Surrogate-model predictions

BaNiO3(11-20) (P6_3/mmc) with a Li3Sb(110) (Fm-3m) overlayer by ML-predicted r2SCAN+rVV10 → work per unit area to separate the interface into two free surfaces 1.62 J m-2
Y2C3(100) (I-43d) with a HoTe(100) (Fm-3m) overlayer by ML-predicted r2SCAN+rVV10 → work per unit area to separate the interface into two free surfaces 1.4 J m-2
TaSe3(001) (P2_1/m) with a Mo5Ge3(101) (I4/mcm) overlayer by ML-predicted r2SCAN+rVV10 → work per unit area to separate the interface into two free surfaces 1.91 J m-2
BeS(110) (F-43m) with a CaCl2(010) (Pnnm) overlayer by ML-predicted r2SCAN+rVV10 → work per unit area to separate the interface into two free surfaces 0.43 J m-2
I4/mcm Ta2Ni(110) on Fd-3m LaMg2(110) by ML-predicted r2SCAN+rVV10 → work per unit area to separate the interface into two free surfaces 3.18 J m-2
MoP2(111) (Cmc2_1) with an YbHg(111) (Pm-3m) overlayer by ML-predicted r2SCAN+rVV10 → work per unit area to separate the interface into two free surfaces 2.15 J m-2
Im-3m Nb(110) on P63/mmc Nd(0001) by ML-predicted r2SCAN+rVV10 → work per unit area to separate the interface into two free surfaces 2.87 J m-2
PdGe(101) (Pnma) with a Ta(110) (Im-3m) overlayer by ML-predicted r2SCAN+rVV10 → work per unit area to separate the interface into two free surfaces 3.99 J m-2
Cmcm YGe(010) on C2/m Y2Si2O7(110) by ML-predicted r2SCAN+rVV10 (remark: this method failed a lab check: work of separation) → work per unit area to separate the interface into two free surfaces 1.16 J m-2
Ca2PI(0001) (R-3m) with an Al5C3N(0001) (P6_3/mmc) overlayer by ML-predicted r2SCAN+rVV10 → work per unit area to separate the interface into two free surfaces 0.21 J m-2
YMg(110) (Pm-3m) with a Cu(111) (Fm-3m) overlayer by ML-predicted r2SCAN+rVV10 → work per unit area to separate the interface into two free surfaces 2.77 J m-2
LaZn(110) (Pm-3m) with a Cu2SnTe3(010) (Imm2) overlayer by ML-predicted r2SCAN+rVV10 → work per unit area to separate the interface into two free surfaces 1.48 J m-2
Zn(0001) (P6_3/mmc) with a V5Si3(101) (I4/mcm) overlayer by ML-predicted r2SCAN+rVV10 → work per unit area to separate the interface into two free surfaces 2.8 J m-2
WC(10-10) (P-6m2) with a Mo2C(101) (Pbcn) overlayer by ML-predicted r2SCAN+rVV10 → work per unit area to separate the interface into two free surfaces 4.96 J m-2
Im-3m Na(110) on Pm-3m LuPd(111) by ML-predicted r2SCAN+rVV10 → work per unit area to separate the interface into two free surfaces 1.15 J m-2
PtTe2(0001) (P-3m1) with a LuPd(100) (Pm-3m) overlayer by ML-predicted r2SCAN+rVV10 → work per unit area to separate the interface into two free surfaces 2.23 J m-2
Cmcm LaRh(010) on P63/mcm Hf5Ge3(10-10) by ML-predicted r2SCAN+rVV10 → work per unit area to separate the interface into two free surfaces 2.7 J m-2
Cu(111) (Fm-3m) with a Pd4Se(110) (P-42_1c) overlayer by ML-predicted r2SCAN+rVV10 → work per unit area to separate the interface into two free surfaces 3.26 J m-2
Fd-3m LaRh2(111) on P-3m1 SnS2(0001) by ML-predicted r2SCAN+rVV10 (remark: this method failed a lab check: work of separation) → work per unit area to separate the interface into two free surfaces 1.89 J m-2
Sc5Ge3(0001) (P6_3/mcm) with a NiTe2(0001) (P-3m1) overlayer by ML-predicted r2SCAN+rVV10 → work per unit area to separate the interface into two free surfaces 2.21 J m-2
La(001) on LiF(110) (rock salt structure) by ML-predicted r2SCAN+rVV10 (remark: this method failed a lab check: a work of adhesion's change between two substrates) → reversible work per unit area to separate the interface into two free surfaces 0.62 J m-2
NiTe2(0001) (P-3m1) with a Fe3C(010) (Pnma) overlayer by ML-predicted r2SCAN+rVV10 → work per unit area to separate the interface into two free surfaces 2.29 J m-2
LaAlO3(10-14) (R-3c) with a SrPd5(10-10) (P6/mmm) overlayer by ML-predicted r2SCAN+rVV10 (remark: this method failed a lab check: work of separation) → work per unit area to separate the interface into two free surfaces 1.39 J m-2
MoSi2(110) with an Al(001) overlayer by ML-predicted r2SCAN+rVV10 (remark: this method has passed no lab check, and failed one on pairs that react) → reversible work per unit area to separate the interface into two free surfaces 2.57 J m-2
P213 RuGe(100) on P212121 ZnO2H2(101) by ML-predicted r2SCAN+rVV10 → work per unit area to separate the interface into two free surfaces 0.87 J m-2
AlSb(110) (F-43m) with a K2S(110) (Fm-3m) overlayer by ML-predicted r2SCAN+rVV10 → work per unit area to separate the interface into two free surfaces 0.56 J m-2
RuAl2(111) (Fddd) with a Pd16S7(110) (I-43m) overlayer by ML-predicted r2SCAN+rVV10 (remark: this method failed a lab check: work of separation) → work per unit area to separate the interface into two free surfaces 3.49 J m-2
GaF3(01-12) (R-3c) with a Mo(100) (Im-3m) overlayer by ML-predicted r2SCAN+rVV10 (remark: this method failed a lab check: work of separation) → work per unit area to separate the interface into two free surfaces 1.61 J m-2
WTe2(001) (Pmn2_1) with a Nb6C5(11-1) (C2/m) overlayer by ML-predicted r2SCAN+rVV10 → work per unit area to separate the interface into two free surfaces 1.35 J m-2
Fm-3m Pd(100) on P63/mmc MoSe2(0001) by ML-predicted r2SCAN+rVV10 (remark: this method failed a lab check: work of separation) → work per unit area to separate the interface into two free surfaces 1.51 J m-2
ZnP2(001) (P4_32_12) with a Zn3Mo2O9(10-2) (P2_1/m) overlayer by ML-predicted r2SCAN+rVV10 → work per unit area to separate the interface into two free surfaces 0.56 J m-2
Ta2O5(110) with an Al3Sc(111) overlayer by ML-predicted r2SCAN+rVV10 (remark: this method failed a lab check: a work of adhesion's change between two substrates) → reversible work per unit area to separate the interface into two free surfaces 1.35 J m-2